Estimated by a model fitted to DFT

surrogate HSE06 predicts that the Be_In-N_i complex in bixbyite In2O3 has a binding energy (positive if they attract) (Fermi level at the host's own trapped hole's level) of 1.3 eV.
estimated HSE06 predicts that a complex of P at a Zr site and Sr at a Hf site in HfZrO4 (space group Pc) (an ordered alloy) has a binding energy (positive if they attract) (between neutral defects) of 4.38 eV.
ML-predicted HSE06 predicts that Sb on C's site next to interstitial Cr in diamond (remark: shallow levels aren't counted) has a ε(+3/+2) referenced to the valence band edge of 0.84 eV.
surrogate HSE06 gives a nearest-neighbor pair of substitutional tellurium on the nitrogen sublattice and oxygen replacing a nitrogen atom in wurtzite GaN (space group P63mc) a binding energy when E_F lies at mid-gap of -0.26 eV.
estimated HSE06 gives one F atom in an interstitial position as a nearest neighbour of Te substituting for O in rutile TiO2 a binding energy at E_F = the host's own trapped hole's level of 0.49 eV.
ML-predicted HSE06 predicts that a nearest-neighbor pair of a selenium atom occupying an oxygen site and an indium atom occupying a hafnium site in monoclinic HfO2 (remark: shallow levels aren't counted) has an energy of the +5/+3 transition above the valence band top of 0.94 eV.
ML-estimated HSE06 predicts that Hf on the C site beside Co on the C site in 4H-SiC (space group P63mc) (remark: shallow levels aren't counted) has a transition level below conduction band (+2/+1) of 2.21 eV.
estimated HSE06 gives the Co interstitial adjacent to a single Cl atom replacing O in quartz-type GeO2 a binding energy in the neutral charge state of 1.81 eV.
ML-HSE06 predicts that the first-neighbour pair formed by P occupying one O site and H at an interstitial site in alpha-Al2O3 (space group R-3c) has a binding energy of the pair in charge state +2 of 0.36 eV.
ML-estimated HSE06 predicts that an extra H atom between lattice sites and the Se-on-Si substitution side by side in silicon has a binding energy (positive if they attract) (Fermi level at the valence band's top) of 0.33 eV.
surrogate HSE06 gives a S_O substitution next to an extra, interstitial N atom in monoclinic Ga2O3 a binding energy (attraction positive) for S_O(0) + N_i(+1) → S_O–N_i(+1) of 0.23 eV.
surrogate HSE06 gives the C_Ga-Re_Ga complex in zinc-blende GaAs a binding energy (positive if they attract) (between neutral defects) of 0.52 eV.